Surrogate-model predictions

Cr (110)/HgIn (11-20) interface by ML-predicted r2SCAN+rVV10 → work of separation 2.31 J m⁻²
Ti2N (110)/δ-NbN (100) interface by ML-predicted r2SCAN+rVV10 → work of separation 3.85 J m⁻²
Pm-3m VTc(100) on P-3m1 BaMg2P2(10-11) by ML-predicted r2SCAN+rVV10 (remark: this method failed a lab check: work of separation) → work of separation 2.08 J m⁻²
Ti2AlC (0001)/BaAg5 (11-21) interface by ML-predicted r2SCAN+rVV10 → work of separation 2.68 J m⁻²
Fm-3m Th(100) on P212121 Ag2SiO3(001) by ML-predicted r2SCAN+rVV10 (remark: this method failed a lab check: work of separation) → work of separation 3.32 J m⁻²
Pb (100)/SrSn (001) interface by ML-predicted r2SCAN+rVV10 → work of separation 1.02 J m⁻²
Pt6Si5 (001)/SrAu2O4 (100) interface by ML-predicted r2SCAN+rVV10 (remark: this method failed a lab check: work of separation) → work of separation 3.99 J m⁻²
HfS3 (001)/CsCuO (100) interface by ML-predicted r2SCAN+rVV10 → work of separation 0.43 J m⁻²
Fm-3m ScSe(100) on Pm-3m TbMg(100) by ML-predicted r2SCAN+rVV10 → work of separation 2.01 J m⁻²
Ba2TiO4 (10-1)/FeSi (110) interface by ML-predicted r2SCAN+rVV10 → work of separation 1.47 J m⁻²
P4/mmm TiAlN2(110) [rock salt (100)] on I-4 Zr3Te(100) by ML-predicted r2SCAN+rVV10 → work of separation 1.75 J m⁻²
I4/mcm Ni2B(110) on Cmce KO(111) by ML-predicted r2SCAN+rVV10 (remark: this method failed a lab check: work of separation) → work of separation 0.65 J m⁻²
YB2 (11-20)/SnTe (111) interface by ML-predicted r2SCAN+rVV10 (remark: this method failed a lab check: work of separation) → work of separation 1.56 J m⁻²
Ag (100)/K2S (111) interface by ML-predicted r2SCAN+rVV10 (remark: this method failed a lab check: work of separation) → work of separation 0.33 J m⁻²
I-4 Ti3Ge(110) on P63mc AlN(10-10) by ML-predicted r2SCAN+rVV10 (remark: this method failed a lab check: work of separation) → work of separation 2.68 J m⁻²
TaP (001)/CuSe2 (010) interface by ML-predicted r2SCAN+rVV10 → work of separation 3.26 J m⁻²
Pd20Te7 (01-12)/hexagonal ZnS (10-10) [4H polytype] interface by ML-predicted r2SCAN+rVV10 (remark: this method failed a lab check: work of separation) → work of separation 1.11 J m⁻²
I4/mmm VNi3(112) on P63/mmc Pt2B(0001) by ML-predicted r2SCAN+rVV10 → work of separation 4.56 J m⁻²
Fm-3m InTe(111) on Fd-3m TiW(100) [bcc (100)] by ML-predicted r2SCAN+rVV10 → work of separation 2.54 J m⁻²
Nb2C (100)/PbSe (100) interface by ML-predicted r2SCAN+rVV10 (remark: this method failed a lab check: work of separation) → work of separation 2.17 J m⁻²
CoSi2 (111)/AlAsO4 (0001) interface by ML-predicted r2SCAN+rVV10 (remark: this method failed a lab check: work of separation) → work of separation 0.91 J m⁻²
TiAlN2 (001) [rock salt (100)]/WB (001) interface by ML-predicted r2SCAN+rVV10 → work of separation 2.84 J m⁻²
HoMg (100)/Nb5Se4 (110) interface by ML-predicted r2SCAN+rVV10 → work of separation 2.01 J m⁻²
Ba2SnO4 (001)/AuI (001) interface by ML-predicted r2SCAN+rVV10 → work of separation 0.38 J m⁻²
cubic La (111)/cubic ZrO2 (111) interface by ML-predicted r2SCAN+rVV10 (remark: this method failed a lab check: work of separation) → work of separation 1.72 J m⁻²
Pm-3m TiRe(100) on R-3m KLaS2(10-11) by ML-predicted r2SCAN+rVV10 (remark: this method failed a lab check: work of separation) → work of separation 1.55 J m⁻²
Nb5Te4 (110)/BaMg2Sb2 (10-11) interface by ML-predicted r2SCAN+rVV10 (remark: this method failed a lab check: work of separation) → work of separation 0.41 J m⁻²
P4/nmm BaHfN2(001) on Fm-3m CsF(110) by ML-predicted r2SCAN+rVV10 → work of separation 0.6 J m⁻²
NdMg2 (111)/CsBr (110) interface by ML-predicted r2SCAN+rVV10 (remark: this method failed a lab check: work of separation) → work of separation 0.43 J m⁻²
CoSi (111)/TiW (100) [bcc (100)] interface by ML-predicted r2SCAN+rVV10 → work of separation 4.77 J m⁻²
GeO2 (110) (rutile structure) covered by Tl (0001) by ML-predicted r2SCAN+rVV10 (remark: this method failed a lab check: a work of adhesion's change between two substrates) → work of separation 0.74 J m⁻²
TiN (100)/Pd2Si (10-10) interface by ML-predicted r2SCAN+rVV10 → work of separation 1.95 J m⁻²